Wherever a method is named below, the value is a machine-learned estimate of what it would give, not a calculation or measurement. Some random noise has been added.

When Li at an interstitial site at the interface between amorphous Y0.8Al0.2O1.5 and Si(001) (remark: an idealized interface; a learned potential made the glass) is treated with ML-predicted r2SCAN, the segregation energy per dopant atom is -1.8 eV.
Result for one Bi atom in place of a host O atom next to Re at a site normally held by Al in Al2O3 (C2/m), ML-predicted HSE06 level, binding energy (energy released when two neutral defects form a neutral pair): 1.41 eV.
For the Au-on-Zr substitution and substitutional Na on the Hf site on neighbouring sites in Hf0.5Zr0.5O2 in hafnia's polar orthorhombic form, with Hf and Zr in alternate (001) planes, the ML-predicted HSE06 pair binding energy (neutral charge states, negative if unbound) is 0.9 eV.
Estimated segregation energy (negative when the best interface site is more stable than a site inside the semiconductor) for the Ni_i defect at the interface of TiPt8 (relaxed from COD 1522696) on Ge(001) (remark: an idealized interface) (ML-predicted r2SCAN): -1.7 eV.
As for the Ir(001)/LiTaO3(10-10) (lithium niobate structure) interface with Cl at a coverage of 0.30 ML (remark: this method failed a lab check: a work of adhesion's change between two substrates), the relaxed adhesion energy (work per area to split the interface, minimized over which surface keeps the impurity) with ML-predicted r2SCAN+rVV10 comes out at 0.4 J/m².
The ML-predicted r2SCAN result for the dopant segregation energy (best interface site relative to the semiconductor interior, negative if the interface is preferred) of B at an interstitial site in the interfacial region of Y2In (relaxed from COD 1539401)/Si(001) (remark: an idealized interface) is -3.16 eV.
Q: What is the ML-predicted HSE06 pair binding energy for a defect pair in orthorhombic Si2N2O with one P atom in place of a host Si atom next to an extra H atom between lattice sites (remark: all defects neutral)? A: about 1.5 eV.
The ML-predicted r2SCAN prediction for the work of separation of the In(101)/rock salt-type ZrC(110) boundary decorated with N at a dose of 4.8e14 cm^-2 (remark: not checked against measurements) is 0.9 J/m².
The predicted energy of segregation (dopant at the optimal interface site minus dopant in the semiconductor) for the Hf_i defect at the Pd2Ge/Si(111) interface (remark: an idealized interface), using ML-predicted r2SCAN, is -2.0 eV.
The binding energy (neutral pair relative to its separate neutral parts, positive if bound) for the Fe-on-W substitution adjacent to an interstitial Cl atom in WSe2 (P63/mmc), according to ML-predicted HSE06, is 1.4 eV.
With ML-predicted HSE06, the defect-pair binding energy for Pt at a site normally held by Si adjacent to Pt at a site normally held by Si in silicon (remark: all defects neutral) is 0.31 eV.
Result for Sr-ended orthorhombic perovskite-type SrHfO3(010) covered first with Ti at a dose of 2.0e14 cm^-2 and then with Ag(111) (remark: this method failed a lab check: a work of adhesion's change between two substrates), ML-predicted r2SCAN+rVV10 level, relaxed work of separation: 1.4 J/m2.
According to ML-predicted r2SCAN+rVV10, the relaxed separation work for TiN(001) on Y2O3(110) (bixbyite structure) with 7.6e14 S atoms per square centimetre where the two meet (remark: this method failed a lab check: a work of adhesion's change between two substrates) equals 0.8 J/m².
What does ML-predicted HSE06 give for the pair binding energy of an extra B atom between lattice sites directly beside substitutional Br on the Te site in zinc-blende CdTe (remark: all defects neutral)? 1.0 eV.
As for the nearest-neighbour configuration of Sb at a site normally held by S and a single Sn atom replacing Zn in ZnS, the association energy (energy released on pairing, with all species neutral) with ML-predicted HSE06 comes out at 3.86 eV.
